Machine-learning estimates, not calculations

Crystal  Space group  System  Theory  Result
tetragonal strontium titanium trioxide  -  In–Mg complex (InSr–MgTi)  ML-estimated HSE06  binding energy E$_b$ ((In$_\text{Sr}$-Mg$_\text{Ti}$)$^{•}$ formed from In$_\text{Sr}^{•}$ + Mg$_\text{Ti}^{×}$, energy cost of separating the pair) 0.24 eV
monoclinic hafnium(IV) oxide  -  Fe–Li complex (Fe$_\text{i}$–Li$_\text{i}$)  ML-estimated HSE06  binding energy E$_b$ ((Fe$_\text{i}$-Li$_\text{i}$)$^{••••}$ formed from Fe$_\text{i}^{•••}$ + Li$_\text{i}^{•}$, energy cost of separating the pair) -0.48 eV
α-calcium difluoride  -  Sn–Y complex (SnCa–YCa)  ML-estimated HSE06  binding energy E$_b$ ((Sn$_\text{Ca}$-Y$_\text{Ca}$)′ formed from Sn$_\text{Ca}$′′ + Y$_\text{Ca}^{•}$, energy cost of separating the pair) 1.23 eV
diamond-cubic Ge  Fd-3m  B on Ge's site next to interstitial Ni  ML-estimated HSE06  binding energy E$_b$ ((B$_\text{Ge}$-Ni$_\text{i}$)′ formed from B$_\text{Ge}$′ + Ni$_\text{i}^{×}$, energy cost of separating the pair) 0.18 eV
rhombohedral lanthanum aluminium oxide  -  Lu–vacancy complex (LuLa–VAl)  surrogate HSE06  binding energy E$_b$ ((Lu$_\text{La}$-V$_\text{Al}$)$^{••}$ formed from Lu$_\text{La}^{×}$ + V$_\text{Al}^{••}$, energy cost of separating the pair) 0.13 eV
gallium mononitride  -  Be–Fe complex (Be$_\text{i}$–Fe$_\text{i}$)  ML-HSE06  binding energy E$_b$ ((Be$_\text{i}$-Fe$_\text{i}$)$^{•}$ formed from Be$_\text{i}^{••}$ + Fe$_\text{i}^{×}$ + e⁻, energy cost of separating the pair) 0.52 eV
zinc-blende ZnS  F-43m  interstitial Cl next to interstitial N  surrogate HSE06  binding energy E$_b$ ((Cl$_\text{i}$-N$_\text{i}$)$^{×}$ formed from Cl$_\text{i}^{×}$ + N$_\text{i}^{×}$, energy cost of separating the pair) 1.35 eV
zinc-blende GaAs  F-43m  Si on Ga's site next to interstitial Cl  ML-estimated HSE06  binding energy E$_b$ (E$_F$ at midgap, energy cost of separating the pair) 0.54 eV
α-quartz silicon(IV) oxide  -  As–vacancy complex (AsO–VSi)  ML-estimated HSE06  binding energy E$_b$ ((As$_\text{O}$-V$_\text{Si}$)$^{×}$ formed from As$_\text{O}^{×}$ + V$_\text{Si}^{×}$, energy cost of separating the pair) 8.1 eV
2H-MoS2  P63/mmc  B on Mo's site next to Hf on Mo's site  ML-estimated HSE06  binding energy E$_b$ ((B$_\text{Mo}$-Hf$_\text{Mo}$)′′ formed from B$_\text{Mo}$′ + Hf$_\text{Mo}$′, energy cost of separating the pair) 0.36 eV
aluminium nitride  -  B–Cd complex (BAl–CdAl)  ML-HSE06  binding energy E$_b$ (neutral pair from neutral constituents, energy cost of separating the pair) 0.63 eV
zinc monoxide  -  La–O complex (LaZn–OZn)  ML-predicted HSE06  binding energy E$_b$ ((La$_\text{Zn}$-O$_\text{Zn}$)$^{•}$ formed from La$_\text{Zn}^{•}$ + O$_\text{Zn}^{×}$, energy cost of separating the pair) 1.02 eV